Predictions of a model fitted to DFT

ML-r2SCAN+rVV10 gives a cubic LiF(100)/cubic InSb(110) stack (remark: this method failed a lab check) a work of interfacial separation of 0.2 J/m^2.
ML-HSE gives Cu₄Rb₂S₃ [C2/m] an estimated band gap E_g of 0.9 eV.